Estimated by a model fitted to DFT

1. LaSe(100) [Fm$\bar{3}$m] with an IrGe$_4$(10$\bar{1}$1) [P3$_1$21] overlayer: estimated r2SCAN+rVV10 work of separation 1.7 J/m²